Machine-learning estimates, not calculations

## hafnium(IV) oxide [Pca2_1, No. 29], Na-Li pair (Na_Hf–Li_i)
estimated HSE06 results
remark: shallow levels aren't counted
(+/0) level relative to the valence band maximum: 0.75 eV